Estimates for ideal, clean interfaces

1. cubic Fe4N(110)/orthorhombic ScGe2(010): ML-predicted r2SCAN+rVV10 work of separation 3.54 J/m²
2. cubic LuPd(111)/hexagonal Sm(0001): ML-predicted r2SCAN+rVV10 work of separation 2.31 J/m²
3. cubic ZrW2(111)/tetragonal AgInTe2(001): ML-predicted r2SCAN+rVV10 (remark: this method failed a lab check: work of separation) work of separation 3.33 J/m²
4. orthorhombic Nb2C(201)/hexagonal Tb(0001): ML-predicted r2SCAN+rVV10 work of separation 3.68 J/m²
5. monoclinic Ni3Sn4(100)/cubic FeCo(110): ML-predicted r2SCAN+rVV10 work of separation 3.24 J/m²
6. cubic V3Sb(110)/cubic Al(111): ML-predicted r2SCAN+rVV10 work of separation 4.63 J/m²
7. tetragonal NbAs(001)/tetragonal CuAl2(110): ML-predicted r2SCAN+rVV10 work of separation 3.68 J/m²
8. Pm-3m ScPt3(111) on P63/mmc Os(0001): ML-predicted r2SCAN+rVV10 work of separation 5.09 J/m²